Calculated results with some random noise added

Within approximate r2SCAN, the Sn_Hf-V_Hf pair carrying total charge -4 in HfO2 (space group P21/c) (monoclinic) is found to have a migration barrier (along [0 0 1]) of 2.62 eV.